Approximate values from a learned model for real and hypothetical materials (not calculations)

We ran ML-r²SCAN on orthorhombic strontium lead chromium oxide SrPbCr4O8 (space group Imm2, orthorhombic) and found that its r2SCAN gap without the coupling is 1.46 eV.